Machine-learning estimates, not calculations

formula & symmetry & system & theory & remark & result \\
\hline
monoclinic HfO2 & - & F_i-N_i pair & ML-HSE06 & shallow levels aren't counted & thermodynamic +3/+2 level above the valence band 0.38 eV \\
4H-SiC & - & single O atom replacing Si immediately neighbouring an interstitial Be atom & ML-predicted HSE06 & shallow levels aren't counted & location of ε(+2/+1) above the valence band edge 1.4 eV \\
wurtzite GaN & - & nearest-neighbour configuration of one As atom in place of a host N atom and Ti on the Ga sublattice & estimated HSE06 & shallow levels aren't counted & transition level below conduction band (+1/0) 0.45 eV \\
HfZrO4 & Pc & nearest-neighbour configuration of As occupying one O site and substitutional N on the O site, an ordered alloy & estimated HSE06 & - & binding energy at E_F = the conduction band's bottom -0.06 eV \\
monoclinic ZrO2 & P21/c & one Sr atom in place of a host Zr atom directly beside Ba on the Zr sublattice & ML-HSE06 & - & binding energy (positive if they attract) (Fermi level at mid-gap) -0.33 eV \\
alpha-Al2O3 & R-3c & Si on Al's site next to interstitial vanadium (V, which isn't a vacancy) & ML-estimated HSE & - & E$_{b}$ for $\mathrm{Si_{Al}}^{+}$ + $\mathrm{vanadium_{i}}^{3+}$ ⇌ ($\mathrm{Si_{Al}}$–$\mathrm{vanadium_{i}}$)$^{4+}$ (> 0 is attractive) -1.01 eV \\
silicon & - & interstitial Mn and C occupying one Si site on neighbouring sites & surrogate HSE06 & - & binding energy (positive if they attract) (C_Si(0) + Mn_i(+1) → C_Si–Mn_i(+1)) 0.07 eV \\